Machine-learning estimates, not calculations

## crystalline InGaZnO4, with Ga and Zn ordered in rows, substitutional Y on the Zn site with I on the O sublattice as its nearest neighbour
ML-predicted HSE06 results
remark: shallow levels aren't counted
energy of the +3/+2 transition above the valence band top: 0.09 eV

## monoclinic ZrO2 (space group P21/c), B at a site normally held by Zr paired with substitutional As on the O site at nearest-neighbour distance
ML-HSE06 results
binding energy of the neutral pair: 3.88 eV

## wurtzite AlN, C_Al substitutional defect next to the V_N defect
surrogate HSE06 results
binding energy with the Fermi level at the conduction band's bottom: 2.58 eV

## diamond cubic Si, interstitial N complexed with interstitial vanadium
estimated HSE06 results
association energy for Nᵢ× + vanadiumᵢ• -> (Nᵢ–vanadiumᵢ)• (positive = bound): 2.13 eV

## hafnon (HfSiO4), nitrogen in place of one oxygen atom next to a Cu_i interstitial
estimated HSE06 results
remark: shallow levels aren't counted
thermodynamic charge transition level (0/-2) from the valence band: 6.29 eV

## rutile GeO2, Zr on Ge's site next to interstitial Cr
ML-predicted HSE06 results
energy gain upon Zr_Ge(0) + Cr_i(+2) → Zr_Ge–Cr_i(+2): 0.27 eV

## YF3 (space group Pnma), mobile interstitial S with charge 0, orthorhombic
ML-r2SCAN results
hopping barrier for long-range diffusion: 0.55 eV

## HfZrO4 (space group Pc), Se substituting for O paired with Be occupying one Zr site at nearest-neighbour distance, an ordered alloy
ML-estimated HSE06 results
remark: shallow levels aren't counted
transition level above valence band (+6/+4): 0.62 eV